Surrogate-model predictions

Formula  Functional  Remark  Work of separation [J/m²]
Pd₃Sn(111) [Pm3̄m]/InF₃(0001) [R3̄c]  ML-estimated r2SCAN+rVV10  this method failed a lab check: work of separation  0.75
Pb(100) [Fm3̄m]/V₂MoO₈(010) [Cmm2]  ML-estimated r2SCAN+rVV10  this method failed a lab check: work of separation  1.02
P6/mmm CoSn(0001) on Pm-3m NbRh3(100)  ML-estimated r2SCAN+rVV10  -  4.75
W₂C(010) [Pbcn]/Mo(110) [Im3̄m]  ML-estimated r2SCAN+rVV10  -  5.54
P42/mnm NiF2(110) on Fd-3m Ag2MoO4(110)  ML-estimated r2SCAN+rVV10  -  0.71
Ta₄AlC₃(0001) [P6₃/mmc]/MoS₂(0001) [P6₃/mmc]  ML-estimated r2SCAN+rVV10  this method failed a lab check: work of separation  2.11
Ge(111) [Fd3̄m]/SnSe(100) [Pnma]  ML-estimated r2SCAN+rVV10  -  0.82
ScNbO₄(110) [P2/c]/Mg₃Nb₆O₁₁(112̄0) [P3̄m1]  ML-estimated r2SCAN+rVV10  -  1.57
Pd(001)/SrHfO₃(001)  ML-estimated r2SCAN+rVV10  this method failed a lab check: a work of adhesion's change between two substrates  1.5
BaTiO₃(100) [Amm2]/Li₂CeP₂(101̄1) [P3̄m1]  ML-estimated r2SCAN+rVV10  -  1.24
TiW(100) [Fd3̄m] [bcc (100)]/GdVO₄(110) [I4₁/amd]  ML-estimated r2SCAN+rVV10  this method failed a lab check: work of separation  2.2
La(001)/Ti-terminated Ti₅Si₃(0001)  ML-estimated r2SCAN+rVV10  this method has passed no lab check, and failed one on pairs that react  2.49